Properties predicted by machine learning for materials that may not exist.

With ML-r2SCAN+rVV10, we obtain for the Ag6SeO2(10-12) surface (P31m) a specific surface energy of 0.70 J m⁻².
Calculations on the intermetallic RaTi2Sr2(101) surface (I4/mmm) with ML-DFT (r2SCAN) yield a specific surface energy of 0.48 J m⁻².